# Output of a DFT surrogate for real and hypothetical materials

When amorphous Te87Hf13 oxide is calculated with ML-DFT (r2SCAN) (remark: a learned potential made the glass), the ε(0) is 20.8. We ran ML-DFT (r2SCAN) on a (102) slab of MgBaLiNaP2 in No. 26 and found that its surface energy γ is 0.65 J/m^2. When a (114) slab of Be9Al2Cu2Te16Au6 in No. 115 is calculated with ML-r²SCAN+rVV10, the valence band maximum below the vacuum level is 5.09 eV. When ordered TlGa0.75Al0.25S2 in No. 125 is calculated with ML-HSE06 with spin-orbit coupling where it matters, averaged at 300 K, over all directions, the avg. m_h* at the HSE06 level is 0.62 m0. When a Ca antisite on the Hf site (Ca_Hf) in Hf3Ca2S8 in No. 12 is calculated with ML-hybrid DFT (HSE06) (remark: further charges may be stable), the E(+1/0) - E_VBM is 0.42 eV. When Cl substituting for O (Cl_O) in scandium orthoarsenate in No. 141 (optimal growth conditions for forming the defect) is calculated with ML-r²SCAN with HSE06 band edges (remark: further charges may be stable), the formation energy (E_F = E_g/2) is 2.68 eV. We ran ML-r²SCAN+rVV10 on an isolated Co solute atom in elemental bismuth in No. 166 and found that its solution energy referenced to the solute's elemental chemical potential is 2.28 eV. When SrF2(111) with an Ir(001) overlayer is calculated with ML-r²SCAN+rVV10 with HSE06 band edges, the n-type Schottky barrier is 4.28 eV. We ran an ML model of the study of adsorption in HSE06+D4 (starting from r²SCAN+rVV10's structures) on a (010) slab of Y3Ge3Ga in No. 63 and found that its O adsorption energy (HSE06+D4) is -1.36 eV. We ran ML-DFT (r2SCAN) on a (001) slab of C13H10Cl5NO in No. 2 (from the bulk band edges) and found that its valence band maximum below the vacuum level is 5.59 eV. When SnAuPr in No. 186 is calculated with ML-hybrid DFT (HSE06) (remark: 4f levels left out), the predicted VBM–CBM gap is 0.00 eV. When 1L-WS2 covered by a-Be0.8P0.2O1.1 is calculated with ML-r²SCAN with hybrid band edges (remark: a learned potential made the glass; this method failed a lab check), the conduction band offset (CBO, barrier for electrons) is 3.26 eV. When the (10-17) surface of K6CuSi2O8 in R-3m is calculated with ML-DFT (r2SCAN), the surface energy γ is 0.45 J/m^2. When a (0001) slab of NbBaAsO6 in No. 149 is calculated with ML-DFT (r2SCAN), the surface energy γ is 0.73 J/m^2. We ran ML-r²SCAN+rVV10 on GaSb(111)A on an AcOBr(001) substrate (remark: this method failed a lab check) and found that its work of separation (WoS) is 0.29 J/m^2. When LuAgBaSe3 in No. 11 (temp. 300 K) is calculated with ML-DFT (r2SCAN), the lattice thermal conductivity κ_l in the absence of isotopic disorder is 1.45 W/mK.